ML-r2SCAN+U gives Ca<sub>3</sub>La<sub>2</sub>Cr<sub>5</sub>P<sub>10</sub>O<sub>40</sub> (No. 166) (remark: without LO-TO splitting) a top zone-centre optical mode of 1203 cm⁻¹.
ML-r2SCAN gives Sc<sub>6</sub>AlFe<sub>30</sub>Si<sub>8</sub> (No. 139) (remark: without LO-TO splitting) a top zone-centre optical mode of 428 cm⁻¹.
ML-r2SCAN+rVV10 predicts that CeAg₂S₃ (Cmmm, #65) (remark: without LO-TO splitting) has a top zone-centre optical mode of 302 cm⁻¹.
ML-r2SCAN+rVV10 gives BaMg<sub>2</sub>Sb<sub>2</sub> (No. 164) (remark: without LO-TO splitting) a top zone-centre optical mode of 240 cm⁻¹.